Output of a DFT surrogate for materials that may not exist (not first-principles results):

We ran ML-r²SCAN on BaY4O7 (Pmn21) (remark: without LO-TO splitting) and found that its highest-frequency Γ mode without LO–TO splitting is 642 cm⁻¹.
We ran ML-PBEsol+U on Mg2Ba3O8 (C2, No. 5) (remark: without LO-TO splitting) and found that its highest-frequency Γ mode without LO–TO splitting is 912 cm⁻¹.
When CaCd3TeSe3 (P-1) is calculated with ML-r²SCAN (remark: without LO-TO splitting), the highest-frequency Γ mode without LO–TO splitting is 224 cm⁻¹.
When CeCr4Te8 (R-3m) is calculated with ML-r²SCAN (remark: without LO-TO splitting), the highest-frequency Γ mode without LO–TO splitting is 222 cm⁻¹.